Calculated results with some random noise added

Q: What does approximate HSE give for La on Hf's site next to N on O's site in monoclinic HfO2 (P21/c) (remark: La_Hf–N_O(0) has rearranged away from the named sites; the host may rearrange around La_Hf–N_O(0))?
A: The complex binding energy for La_Hf^-1 + N_O^+1 → (La_Hf–N_O)^0 (> 0 is attractive) is 1.28 eV.

Q: What does approximate HSE give for a pair made of a substitutional Al impurity at the Ga site and a substitutional Cd impurity at the Ga site (Al_Ga–Cd_Ga) in gallium mononitride?
A: The (0/−1) defect level below the bottom of the conduction band is 2.65 eV.

Task: estimate the approximate HSE result for B on Si's site next to a vacancy of Si in 4H-SiC (P63mc) (remark: B_Si–v_Si can rearrange into a lower defect; v_Si can rearrange into a lower defect).
Answer: complex binding energy for B_Si^-1 + V_Si^0 → (B_Si–V_Si)^-1 (> 0 is attractive) 0.09 eV

Task: estimate the approximate HSE result for diffusion of Si-site C via Si vacancies in elemental silicon (q = 0, unpaired electrons: 2) (remark: If the spin changes on the way, to 0 unpaired electrons, the barrier in r2SCAN could be as low as 2.46 eV; If the spin changes on the way, to 0 unpaired electrons, the barrier in HSE06 could be as low as 2.37 eV).
Answer: migration barrier in all three dimensions 2.65 eV

Q: What does approximate HSE give for Li on Ga's site next to Li on Ga's site in β-Ga2O3 (C2/m) (remark: the host may rearrange around Li_Ga–Li_Ga(+1))?
A: The complex binding energy for Li_Ga^0 + Li_Ga^+1 → (Li_Ga–Li_Ga)^+1 (> 0 is attractive) is 2.27 eV.

Q: What does approximate HSE give for a substitutional C impurity at the O site (C_O) in ordered Hf0.5Zr0.5O2 (Pc, No. 7) (ordered arrangement of the alloy atoms)?
A: The (+2/−2) defect level above the top of the valence band is 2.91 eV.

Q: What does approximate HSE give for F on O's site next to Hf on Si's site in α-quartz SiO2 (P3221)?
A: The complex binding energy for F_O^-1 + Hf_Si^0 → (F_O–Hf_Si)^-1 (> 0 is attractive) is 0.88 eV.